crystal  symmetry  theory  result
NiC6N2H4Cl2  Pmc21  ML-r²SCAN+rVV10  width of the largest phonon bandgap 1507 cm^-1
monoclinic Sc$_{8}$NiAu$_{2}$  C2/m  ML-r2SCAN  second-order elastic constant C$_{66}$ 47 GPa
K8H16O4  I4  ML-r²SCAN+rVV10 shifted to the HSE06 gap  RI at 589 nm 1.5
tetragonal Ca$_{8}$Th$_{7}$NpN$_{12}$  P4$_{2}$/mmc  ML-r2SCAN  mass per unit volume 7.4 g/cm³